# Learned estimates of DFT results (not simulated directly)

## Sr<sub>2</sub>MgPN (P4/mmm)
ML-HSE06 results
birefringence: 0.216

## Ba<sub>3</sub>Y<sub>2</sub>Te<sub>2</sub>O<sub>4</sub> (R-3m)
ML-r²SCAN shifted to the HSE06 gap + SOC results
refractive index at long wavelengths: 2.28

## Fr2Rb15Sr7Cd7F45 (Cmcm)
ML-r2SCAN results
density: 4.50 g/cm³

## Au2ZnO4 (I41/amd)
ML-r²SCAN+U+rVV10 results
Young's modulus: 71 GPa

## Pr3UTi6Mn8Sn2 (I4/mmm)
ML-r2SCAN results
interband ε2 (3 eV): 14.1

## La2Te3 (P3m1)
ML-r²SCAN+rVV10 results
widest phonon gap: 2 cm-1

## Ti<sub>6</sub>Zn<sub>5</sub>In (Cmmm)
ML-r2SCAN results
resistivity times mean free path along worst axis: 34.5 ×10⁻¹⁶ Ω m²

## K<sub>2</sub>PrSbS<sub>4</sub> (P2<sub>1</sub>)
ML-HSE06 results
electronic polarisability: 29.2 Å³ per formula unit